Estimates, from a fitted model

For each compound: ML-estimated volume per atom [Å^3]; ML-estimated volume modulus [gigapascals]; ML-estimated highest Γ-point phonon frequency [cm^-1]; ML-estimated formation enthalpy [eV per atom]; ML-estimated thermal conductivity k [W/(m K)]
ScAgS2, 19.86 69 340 -1.43 1.4
orthorhombic CaInScO4 (Ccc2), 12.32 154 640 -3.07 4.0
CoRbAs2O7, 14.64 53 950 -1.61 2.4
MnRe2H2O7, 10.92 103 1600 -1.65 3.5
Ba3Li2V2I4O7, 23.1 29.8 950 -2.45 1.3
Ni0.82Co1.18LuSbO6, 11.23 175 720 -2.11 3.6
orthorhombic Ag2.13Cu0.87PS4 (Pmn21), 20.1 62 530 -0.31 0.40
monoclinic Ho3Sn3O10F (P21/c), 12.50 188 770 -2.94 2.2
monoclinic Sr9Sb8Cl10O16 (P21), 19.68 43.4 640 -2.34 1.4
SiBi2Se5, 26.8 37.9 420 -0.39 0.65
LaH36C6F6N6Cl3, 9.18 16.7 3200 -0.74 1.7
Cu3O7PbS, 12.78 64 1100 -1.17 1.6
RbAuC2F8, 15.38 12.4 1300 -1.87 0.9
ZnKO2, 15.29 62 700 -1.51 3.6
HoGa2C2, 13.55 137 700 -0.35 16
GdFe4Ga3O12, 10.43 203 720 -2.18 4.6
MnH5BrN5, 11.35 21.0 3300 -0.08 1.7
Sr14Al8Si3, 32.9 31.3 300 -0.33 0.9
HfSiS2, 18.79 85 420 -1.32 15
Tl2Zn3S3.9Se0.1, 22.7 40.5 360 -0.74 1.0
BaCr2Ag6S4O5, 17.77 57 690 -1.05 0.62
KIn2S3, 26.9 28.8 330 -0.98 1.8
HgC5IH3Br2F2, 17.78 9.7 3000 -0.33 1.1
RbLaZn2HgTe5, 32.7 25.4 200 -0.90 0.44